Estimated by a model fitted to DFT

Compound & Space group & Case & Theory & Remark & Result \\
\hline
α-Al2O3 & R-3c & Ca occupying one Al site immediately neighbouring an interstitial F atom & ML-HSE06 & shallow levels aren't counted & +2/+1 charge-state transition energy above the VBM 0.26 eV \\
m-HfO2 & - & complex of Re on the Hf site and substitutional Si on the Hf sublattice & ML-predicted HSE06 & shallow levels aren't counted & transition level for 0/-1 relative to the VBM 4.61 eV \\
baddeleyite (ZrO2) & - & interstitial Cl next to interstitial F & ML-HSE06 & shallow levels aren't counted & transition level above valence band (-1/-2) 3.75 eV \\
wurtzite GaN & - & Li interstitial beside the Ga vacancy & surrogate HSE06 & shallow levels aren't counted & E(0/-1) − E_VBM 1.05 eV \\
rutile GeO2 & - & complex of carbon in place of one oxygen atom and an O_i interstitial & ML-estimated HSE06 & shallow levels aren't counted & location of ε(-1/-2) above the valence band edge 3.27 eV \\
3C-SiC & - & complex of the Cl-on-C substitution and one Cl atom in an interstitial position at nearest-neighbour separation & surrogate HSE06 & shallow levels aren't counted & location of ε(+4/+2) above the valence band edge 0.27 eV \\